# Properties predicted by machine learning for known or invented materials (not calculations)

Mg6PdSe5 [C2/m], at 300 K
functional: ML-r2SCAN+rVV10
isochoric heat capacity: 1.93 MJ/(m³ K)

Ca3Ga2Sb4 [C2/c], at 300 K
functional: ML-DFT-r2SCAN
isochoric heat capacity: 1.36 MJ/(m³ K)

Mn₂MgAs₂O₈ [Amm2], at 300 K
functional: ML-r2SCAN+U
isochoric heat capacity: 2.38 MJ/(m³ K)

PrVO₄ [P4/nbm], at 300 K
functional: ML-r2SCAN+rVV10
isochoric heat capacity: 2.45 MJ/(m³ K)

KErGeO4 [Pnma], at 300 K
functional: ML-DFT-r2SCAN
isochoric heat capacity: 2.22 MJ/(m³ K)

ordered Hg₀.₅Cd₀.₅S [R3m], at 300 K
functional: ML-r2SCAN+rVV10
isochoric heat capacity: 1.52 MJ/(m³ K)

CrSnO(AlO3) [Pnma], at 300 K
functional: ML-r2SCAN+U
isochoric heat capacity: 2.56 MJ/(m³ K)

Ca4SnGe [R-3m], at 300 K
functional: ML-DFT-r2SCAN
isochoric heat capacity: 1.21 MJ/(m³ K)

YIrZnO₆ [P4₂nm], at 300 K
functional: ML-DFT-r2SCAN
isochoric heat capacity: 2.71 MJ/(m³ K)

CeH₂CV₂O₆ [P2₁/c], at 300 K
functional: ML-r2SCAN+U
isochoric heat capacity: 2.55 MJ/(m³ K)

AuNa₂InF₂ [Pnnm], at 300 K
functional: ML-DFT-r2SCAN
isochoric heat capacity: 2.22 MJ/(m³ K)

ZnB3O4(OH)3 [P21/c], at 300 K
functional: ML-DFT-r2SCAN
isochoric heat capacity: 2.38 MJ/(m³ K)

thallium cadmium fluoride (TlCdF₃) [P6₃/mmc], at 300 K
functional: ML-r2SCAN+U
isochoric heat capacity: 2.26 MJ/(m³ K)

Li4Cd3(PO4)3Br [P-43n], at 300 K
functional: ML-DFT-r2SCAN
isochoric heat capacity: 2.07 MJ/(m³ K)

AlCdAsSe [R3m], at 300 K
functional: ML-DFT-r2SCAN
isochoric heat capacity: 1.50 MJ/(m³ K)

Ac2Te3 [Pnma], at 300 K
functional: ML-DFT-r2SCAN
isochoric heat capacity: 1.09 MJ/(m³ K)

TiYAgS₄ [P3], at 300 K
functional: ML-DFT-r2SCAN
isochoric heat capacity: 1.76 MJ/(m³ K)

PbCaBaOF₆ [Cc], at 300 K
functional: ML-DFT-r2SCAN
isochoric heat capacity: 2.26 MJ/(m³ K)

triniobium octaiodide (Nb₃I₈) [P3m1], at 300 K
functional: ML-r2SCAN+rVV10
isochoric heat capacity: 1.21 MJ/(m³ K)

Pt2ThS4 [I41/a], at 300 K
functional: ML-r2SCAN+rVV10
isochoric heat capacity: 1.85 MJ/(m³ K)

ordered Ba₀.₂₅Sr₁.₇₅Mg₁.₇₅Zn₀.₂₅Sb₂O [P-1], at 300 K
functional: ML-DFT-r2SCAN
isochoric heat capacity: 1.49 MJ/(m³ K)

ZnLiF₃ [P6₃/mmc], at 300 K
functional: ML-DFT-r2SCAN
isochoric heat capacity: 3.29 MJ/(m³ K)

CdPdCl6 [P-31c], at 300 K
functional: ML-r2SCAN+rVV10
isochoric heat capacity: 1.58 MJ/(m³ K)

Ag₃InAl₂K₆S₉ [Pnma], at 300 K
functional: ML-DFT-r2SCAN
isochoric heat capacity: 1.49 MJ/(m³ K)